Estimates, from a fitted model

# ML-estimated elastic constant C11 [GPa]; ML-estimated volume per atom [Å³]; ML-estimated thermal conductivity κ [W/(m K)]; ML-estimated rigidity [GPa]; ML-estimated Debye temperature [kelvins]
CdNi3O4: 268 10.02 8.5 65 450
CaIn3 [Pm-3m]: 65 25.7 56 20.3 199
KNaSbO4: 94 15.52 2.33 25.1 331
EuClF: 99 19.51 1.90 27.0 261
PNiW: 387 12.31 10.1 99 380
Fe2(SO3)3 [P63/m]: 76 13.06 2.89 23.3 371
AgTaI6: 18.9 37.4 0.52 6.8 99.3
Hf0.84Y0.16O1.909: 374 11.87 2.24 94 458